# ML estimates for known or invented materials

ML-r2SCAN run on AcTa7O19 (space group P-6c2), at 300 K finished: mode-heat-capacity-weighted average anharmonic linewidth as a percentage of frequency = 5.18
ML-r2SCAN run on PdIrF6 (space group P-1), at 300 K finished: mode-heat-capacity-weighted average anharmonic linewidth as a percentage of frequency = 3.05
ML-r2SCAN run on Cu3TiO10P2 (space group P2_1/m), evaluated at temperature T = 300 K finished: mode-heat-capacity-weighted average anharmonic linewidth as a percentage of frequency = 3.33
ML-r²SCAN+rVV10 run on Cs2MoCl6 (space group Fm-3m), at 300 K finished: mode-heat-capacity-weighted average anharmonic linewidth as a percentage of frequency = 5.08
ML-r²SCAN+rVV10 run on ordered Ba0.2Ca0.8S (space group C2/m), evaluated at temperature T = 300 K finished: mode-heat-capacity-weighted average anharmonic linewidth as a percentage of frequency = 1.46
ML-r²SCAN+rVV10 run on Ge3Bi2Sb2Se9 (space group R3m), evaluated at temperature T = 300 K finished: mode-heat-capacity-weighted average anharmonic linewidth as a percentage of frequency = 3.33
ML-r²SCAN+rVV10 run on AgIrBaSe3 (space group Cmcm), evaluated at temperature T = 300 K finished: mode-heat-capacity-weighted average anharmonic linewidth as a percentage of frequency = 3.86
ML-r2SCAN run on Na2Cs2GeO4 (space group P-1), evaluated at temperature T = 300 K finished: mode-heat-capacity-weighted average anharmonic linewidth as a percentage of frequency = 4.75